Neural-network predictions (not first-principles results).

ML-GW (G0W0@r2SCAN) gives tetragonal Co5V4As5 (#82) a predicted direct band gap of 1.22 eV.

ML-HSE06 gives monoclinic Nb2Li4Ba3Ge2O13 (#11) a predicted direct band gap of 2.73 eV.

ML-HSE06 gives monoclinic Tl9Gd3I3BrCl18 (#5) a predicted direct band gap of 3.94 eV.

ML-HSE06 predicts that rhombohedral RaNb2O11As2 (#167) has a predicted direct band gap of 4.10 eV.

ML-r2SCAN+rVV10 predicts that orthorhombic AgLaSrTeS2 (#63) has a predicted direct band gap of 1.66 eV.

ML-r2SCAN+rVV10 gives In4BrI3 (Pmn21) a predicted direct band gap of 1.42 eV.

ML-r2SCAN+rVV10 gives MnInAlS4 (Imma) a predicted direct band gap of 0.78 eV.

ML-HSE06 predicts that monoclinic In4CdSb4Se (#8) has a predicted direct band gap of 0.37 eV.

ML-r2SCAN+rVV10 predicts that LiTl2AsCl6 (R-3) has a predicted direct band gap of 3.55 eV.

ML-r²SCAN gives Ce2Li2O5 (Pbam) a predicted direct band gap of 2.08 eV.

ML-HSE06 gives triclinic PrB2O4Cl (#2) (remark: 4f levels left out) a predicted direct band gap of 6.79 eV.

ML-HSE06 gives triclinic TiSi12Ge3Se8S24 (#2) a predicted direct band gap of 2.17 eV.

ML-r²SCAN gives Y4VFe6O18 (P-3) a predicted direct band gap of 0.60 eV.

ML-HSE06 gives K3BPu2Se6 (C2/m) a predicted direct band gap of 2.10 eV.

ML-r²SCAN predicts that cubic K12Si5O16 (#217) has a predicted direct band gap of 4.04 eV.

ML-r2SCAN+rVV10 gives Cs2Cd2In2I3Br9 (Pm) a predicted direct band gap of 2.04 eV.

ML-HSE06 predicts that Mn2Co3O8 (P-1) has a predicted direct band gap of 2.26 eV.

ML-HSE06 gives triclinic NbPSeS3 (#2) a predicted direct band gap of 1.50 eV.

ML-HSE06 gives BaB2H6C16S10 (P-4) a predicted direct band gap of 3.05 eV.

ML-r2SCAN+rVV10 predicts that K2CaY2Te5 (R3m) has a predicted direct band gap of 2.15 eV.

ML-r2SCAN+U predicts that tetragonal NbCoO4 (#109) has a predicted direct band gap of 1.81 eV.

ML-HSE06 gives Ge7O13 (P-1) a predicted direct band gap of 3.42 eV.

ML-HSE06 predicts that tetragonal Bi2EuCaRb2 (#115) has a predicted direct band gap of 1.46 eV.

ML-r²SCAN predicts that KGd4H3Br8 (P21/m) has a predicted direct band gap of 0.61 eV.